melt-quenched amorphous TaYPOx (Ta:Y:P = 53:31:16) was studied in ML-r²SCAN+rVV10 (remark: a learned potential made the glass), where its formation energy equals -3.21 eV/atom. orthorhombic K2NaLiO2 (potassium sodium lithium oxide) (Ibam, no. 72) was studied in ML-r²SCAN, where its hole mass equals 5.0 m_e.